Machine-learning estimates, not calculations

CrB (111) grown on SrP (10-10) by ML-r2SCAN+rVV10 (remark: this method failed a lab check: work of separation) → work of separation 2.2 J/m²
P63/mmc Ti(0001) on Pnma YF3(010) by ML-r2SCAN+rVV10 (remark: this method failed a lab check: work of separation) → work of separation 1 J/m²
Pnma Sr2Ge(001) on I-42d AgAlS2(110) by ML-r2SCAN+rVV10 → work of separation 1.2 J/m²
YCuS2 (100) grown on PbSe (100) by ML-r2SCAN+rVV10 → work of separation 0.4 J/m²